None of the values below was calculated or measured; each is a machine-learned estimate of what the named method would yield. Some random noise has been added.

In ML-predicted HSE06, the binding energy (separated minus paired, all defects neutral) associated with the first-neighbour pair formed by the Mn interstitial and a single Ta atom replacing W in WSe2 (P63/mmc) is about 1.4 eV.
Note on a layer of Sb(0001) on a substrate of Ni2Si(100) (Co2Si structure) with 1.62 ML of Ti sandwiched between them (remark: this method has passed no lab check, and failed one on pairs that react): relaxed adhesion energy (work per area to split the interface, minimized over which surface keeps the impurity) with ML-predicted r2SCAN+rVV10 is 2.4 J/m².
Applied to a complex of substitutional N on the Te site and C occupying one Cd site at nearest-neighbour separation in CdTe, ML-predicted HSE06 gives the neutral complex binding energy as 4.5 eV.
Next is Pt at an interstitial site in the first coordination shell of the Zn_Ge substitutional defect in SiGe, ordered as zinc blende (the real alloy is random), where ML-predicted HSE06 puts the defect binding energy (pair and separate parts all uncharged, positive means bound) at 1.58 eV.
The ML-predicted r2SCAN number for the interfacial segregation energy of the Co interstitial in the interfacial region of YZn3/Si(110) (remark: an idealized interface) is about -1.35 eV.
ML-predicted r2SCAN puts the segregation energy (best interface site versus semiconductor bulk, negative values favour pile-up) for the LaPd3 (relaxed from COD 1523422)/Si(001) interface with the Cr_i defect (remark: an idealized interface) at about -1.4 eV.
[ML-predicted r2SCAN] The segregation energy (dopant energy at the best interface site minus that inside the semiconductor) for W5Si3 (W5Si3 type) on Si(111) with a single Pt interstitial at the interface (remark: an idealized interface) is about -2.3 eV.
The relaxed separation work (lower of the values for leaving the impurity on the film or on the substrate) that ML-predicted r2SCAN assigns to MnP-type NiSi(011) covered first with 10.6 C atoms per square nanometre and then with Bi(0001) (remark: not checked against measurements) is about 0.1 J/m2.
If ML-predicted HSE06 is used for the Pt interstitial adjacent to a single B atom replacing Si in SiGe, the resulting neutral-state binding energy is about 1.67 eV.
Entry for Na at an interstitial site immediately neighbouring In occupying one W site in bulk 2H-WS2 (remark: all defects neutral): ML-predicted HSE06 binding energy = 1.6 eV.
For the association energy (energy released on pairing, with all species neutral) of the 1NN complex of interstitial Mo with the C-on-As substitution in zinc-blende GaAs, ML-predicted HSE06 yields 0.99 eV.
The ML-predicted r2SCAN functional places the relaxed interfacial work of separation for a layer of Mo(110) on a substrate of ZrO2(210) (polar orthorhombic hafnia structure) with C impurities at 1.2e15 cm⁻² sandwiched between them (remark: not checked against measurements) at 1.3 J/m2.
The association energy (energy released on pairing, with all species neutral) for substitutional Ru on the Ge site directly beside the Sc_i defect in SiGe (F-43m), according to ML-predicted HSE06, is 1.7 eV.
Here the binding energy (separated minus paired, all defects neutral) for the nearest-neighbour configuration of Ru substituting for Al and a vacant As site in zinc-blende AlAs is given by ML-predicted HSE06 as about 1.6 eV.
In ML-predicted HSE06, the neutral complex binding energy associated with Pd at a site normally held by Zr immediately neighbouring Zn on the Zr sublattice in ZrO2 is 0.83 eV.
Entry for C occupying one Si site at the interface of Ir2Si on Si(111) (remark: an idealized interface): ML-predicted r2SCAN dopant segregation energy (best interface site relative to the semiconductor interior, negative if the interface is preferred) = -0.6 eV.
In the case of a single Ta interstitial and an extra Mo atom between lattice sites side by side in Ge (remark: all defects neutral), the pairwise binding energy from ML-predicted HSE06 is about 1.3 eV.
